Machine-learning estimates, not calculations

When a P6_222 NbGe2(10-10)/F-43m ZnTe(110) stack is calculated with surrogate r²SCAN+rVV10 (remark: this method failed a lab check: work of separation), the work of separation is 1.1 J/m².